Machine-learning estimates for materials that may not exist.

Within ML-r2SCAN+rVV10, 1L-ZrS₃ supported on VS₂ is found to have an unrelaxed W_sep of 0.29 J/m2.
Within ML-r2SCAN+rVV10, 1L-GeS supported on VS₂ is found to have an unrelaxed W_sep of 0.35 J/m2.
1L-MoTe₂ supported on Au(111) was studied in ML-r2SCAN+rVV10, where its unrelaxed W_sep equals 0.77 J/m2.
Within ML-r2SCAN+rVV10, 1L-BiOBr supported on Cu₃Au(111) is found to have an unrelaxed W_sep of 0.41 J/m2.
monolayer SnSe2 on NbS2 was studied in ML-r2SCAN+rVV10, where its unrelaxed W_sep equals 0.27 J/m2.
1L-HfSe₂ supported on Ru(112̄0) was studied in ML-r2SCAN+rVV10, where its unrelaxed W_sep equals 2.11 J/m2.
Within ML-r2SCAN+rVV10, 1L-PtS₂ supported on WSi₂(110) is found to have an unrelaxed W_sep of 1.43 J/m2.
monolayer MoSSe (Se side down) on NbN(100) was studied in ML-r2SCAN+rVV10, where its unrelaxed W_sep equals 0.95 J/m2.
monolayer WSi2N4 on Td-MoTe2 was studied in ML-r2SCAN+rVV10, where its unrelaxed W_sep equals 0.27 J/m2.
1L-Bi₂Se₃ supported on Mg(0001) was studied in ML-r2SCAN+rVV10, where its unrelaxed W_sep equals 2.07 J/m2.
1L-HfSe₂ supported on Ir(100) was studied in ML-r2SCAN+rVV10, where its unrelaxed W_sep equals 1.54 J/m2.
Within ML-r2SCAN+rVV10, 1L-SnS₂ supported on TaSe₂ is found to have an unrelaxed W_sep of 0.24 J/m2.
1L-SnSe₂ supported on PtTe was studied in ML-r2SCAN+rVV10, where its unrelaxed W_sep equals 0.31 J/m2.
Within ML-r2SCAN+rVV10, 1L-TiS₃ supported on Al(110) is found to have an unrelaxed W_sep of 2.09 J/m2.
Within ML-r2SCAN+rVV10, 1L-Bi₂Se₃ supported on Ti₃C₂Cl₂ is found to have an unrelaxed W_sep of 0.23 J/m2.
monolayer GaTe on Ir(100) was studied in ML-r2SCAN+rVV10, where its unrelaxed W_sep equals 1.63 J/m2.